Values estimated by a neural network for possibly hypothetical materials (not first-principles results).

Ge/MgSeTe (6.25% Te) (substrate: InP(110)) | ML-HSE06 + spin-orbit coupling (remark: this method failed a lab check) | Ev(first layer) - Ev(second layer) 2.17 eV
In0.25Al0.625Ga0.125As/AlAsP (25% P) (substrate: GaAs(001)) | ML-HSE06 + spin-orbit coupling (remark: this method failed a lab check) | Ev(first layer) - Ev(second layer) 0.41 eV
MgS/AlAsP (68.75% P) (substrate: AlP(001)) | ML-HSE06 + spin-orbit coupling (remark: this method failed a lab check) | Ev(first layer) - Ev(second layer) -1.87 eV
Ge/GaAsP (56.25% P) (substrate: Si0.6875Ge0.3125(001)) | ML-HSE06 + spin-orbit coupling (remark: this method failed a lab check) | Ev(first layer) - Ev(second layer) 0.91 eV
In0.875Ga0.125As0.125P0.875/InAlAs (31.25% In) (substrate: Al0.8125Ga0.1875As(110)) | ML-HSE06 + spin-orbit coupling (remark: this method failed a lab check) | Ev(first layer) - Ev(second layer) 0.01 eV
Au/In0.3125Al0.5Ga0.1875As0.25P0.75 (substrate: Ge(110)) | ML-HSE06 + spin-orbit coupling (remark: this method failed a lab check) | Ev(first layer) - Ev(second layer) 0.34 eV
ZnCdS (37.5% Zn)/In0.125Al0.8125Ga0.0625As0.625Sb0.375 (substrate: GaAs(001)) | ML-HSE06 + spin-orbit coupling (remark: this method failed a lab check) | Ev(first layer) - Ev(second layer) -1.79 eV
SiGe (28.125% Ge)/SiGe (18.75% Ge) (substrate: Ge(110)) | ML-HSE06 + spin-orbit coupling (remark: this method failed a lab check) | Ev(first layer) - Ev(second layer) 0.05 eV
AlGaN (25% Al)/ZnO (substrate: Al0.1875Ga0.8125N(0001)) | ML-HSE06 + spin-orbit coupling (remark: this method failed a lab check) | Ev(first layer) - Ev(second layer) -0.29 eV
ZnTe/InAlSb (18.75% In) (substrate: ZnTe(001)) | ML-HSE06 + spin-orbit coupling (remark: this method failed a lab check) | Ev(first layer) - Ev(second layer) -0.53 eV
AlAs/In0.125Ga0.875P on GaP0.875Sb0.125(110) | ML-HSE06 + spin-orbit coupling (remark: this method failed a lab check) | Ev(first layer) - Ev(second layer) 0.08 eV
HgZnS (56.25% Hg)/In0.4375Al0.5625As0.5P0.5 (substrate: GaAs(001)) | ML-HSE06 + spin-orbit coupling (remark: this method failed a lab check) | Ev(first layer) - Ev(second layer) -0.54 eV
Al0.6875Ga0.3125As0.6875P0.3125/AlGaAs (56.25% Al) (substrate: In0.25Ga0.75As(001)) | ML-HSE06 + spin-orbit coupling (remark: this method failed a lab check) | Ev(first layer) - Ev(second layer) -0.14 eV
InAsP (43.75% P)/AlAs (substrate: In0.3125Al0.6875P(001)) | ML-HSE06 + spin-orbit coupling (remark: this method failed a lab check) | Ev(first layer) - Ev(second layer) 0.67 eV
InAsP (93.75% P)/In0.1875Al0.8125As0.4375P0.5625 (substrate: GaAs0.4375P0.5625(001)) | ML-HSE06 + spin-orbit coupling (remark: this method failed a lab check) | Ev(first layer) - Ev(second layer) 0.45 eV
In0.125Al0.75Ga0.125As/In0.0625Al0.3125Ga0.625As (substrate: GaAs(110)) | ML-HSE06 + spin-orbit coupling (remark: this method failed a lab check) | Ev(first layer) - Ev(second layer) -0.22 eV
In0.625Ga0.375As/Cd0.375Mg0.625S0.0625Se0.9375 on GaSb(001) | ML-HSE06 + spin-orbit coupling (remark: this method failed a lab check) | Ev(first layer) - Ev(second layer) 1.37 eV
InAsP (18.75% P)/MgSTe (43.75% Te) (substrate: GaAs0.1875Sb0.8125(001)) | ML-HSE06 + spin-orbit coupling (remark: this method failed a lab check) | Ev(first layer) - Ev(second layer) 0.89 eV
CdSTe (6.25% Te)/Al0.875Ga0.125As0.0625Sb0.9375 (substrate: InP(001)) | ML-HSE06 + spin-orbit coupling (remark: this method failed a lab check) | Ev(first layer) - Ev(second layer) -1.64 eV
In0.1875Al0.6875Ga0.125As0.5Sb0.5/In0.4375Ga0.5625As0.75Sb0.25 on In0.625Al0.375As(001) | ML-HSE06 + spin-orbit coupling (remark: this method failed a lab check) | Ev(first layer) - Ev(second layer) -0.16 eV
In0.375Ga0.625As0.4375Sb0.5625/InAs (substrate: AlSb(001)) | ML-HSE06 + spin-orbit coupling (remark: this method failed a lab check) | Ev(first layer) - Ev(second layer) 0.39 eV
Zn0.1875Cd0.8125S0.9375Se0.0625/GaAs (substrate: InP(001)) | ML-HSE06 + spin-orbit coupling (remark: this method failed a lab check) | Ev(first layer) - Ev(second layer) -1.42 eV
In0.125Al0.625Ga0.25N/ZnO (substrate: In0.25Ga0.75N(10−10)) | ML-HSE06 + spin-orbit coupling (remark: this method failed a lab check) | Ev(first layer) - Ev(second layer) -0.20 eV
GaAsSb (68.75% Sb)/AlSb (substrate: InAs(001)) | ML-HSE06 + spin-orbit coupling (remark: this method failed a lab check) | Ev(first layer) - Ev(second layer) 0.36 eV